Estimated by a model fitted to DFT

C-vacancy-assisted migration of C-site Ba in SiC [#216] (3C, doubly positive) was studied in ML-r2SCAN, where its migration barrier equals 5.78 eV.
Within ML-estimated HSE06, Si on In's site next to Y on In's site in CuAu-I ordered InGaAs2 [P-4m2] (an ordered alloy) is found to have an E<sub>b</sub> (positive = bound) for E<sub>F</sub> at the VBM of 0.04 eV.
Within ML-estimated HSE06, the F–Sb complex (F<sub>i</sub>–Sb<sub>Hf</sub>) in ordered Hf<sub>0.5</sub>Zr<sub>0.5</sub>O<sub>2</sub> [#7] (ordered alloy) (remark: shallow levels aren't counted) is found to have an E(+/0) - E<sub>VBM</sub> of 0.94 eV.
A vacancy of Ge next to interstitial Be in rutile GeO2 [P42/mnm] was studied in ML-HSE06 (remark: shallow levels aren't counted), where its E(+/-) - E<sub>VBM</sub> equals 0.97 eV.
Within ML-estimated HSE06, Ca on Ga's site next to N on Sb's site in zinc-blende GaSb [F-43m] is found to have an E<sub>b</sub> (positive = bound) for E<sub>F</sub> at midgap of 0.92 eV.
The vacancy–C complex (V<sub>Y</sub>–C<sub>O</sub>) in C-type Y<sub>2</sub>O<sub>3</sub> was studied in ML-estimated HSE06 (remark: shallow levels aren't counted), where its E(5+/3+) - E<sub>VBM</sub> equals 1.56 eV.
Within ML-r2SCAN, N-vacancy-assisted migration of N-site Pd in TaN [#187] (WC-type) is found to have a migration barrier of 4.8 eV.
The H–Si complex (H<sub>i</sub>–Si<sub>Zn</sub>) in ZnSe was studied in ML-predicted HSE06, where its E<sub>b</sub> (positive = bound) for neutral defects equals 2.08 eV.
Within surrogate HSE06, the Co–La complex (Co<sub>i</sub>–La<sub>In</sub>) in bixbyite In<sub>2</sub>O<sub>3</sub> (remark: shallow levels aren't counted) is found to have an E(3+/2+) - E<sub>VBM</sub> of 0.75 eV.
Within surrogate HSE06, the Nb–Cl complex (Nb<sub>B</sub>–Cl<sub>N</sub>) in h-BN is found to have an E<sub>b</sub> (positive = bound) for neutral defects of 2.81 eV.
The Li–H complex (Li<sub>i</sub>–H<sub>i</sub>) in GaN was studied in ML-predicted HSE06 (remark: shallow levels aren't counted), where its E(2+/0) - E<sub>VBM</sub> equals 2.21 eV.
Within estimated r2SCAN, N migration by the vacancy mechanism in CaF2 [Fm-3m] (fluorite-type, on F's site, paired with a vacancy of F, charge -1) is found to have a migration barrier of 1.55 eV.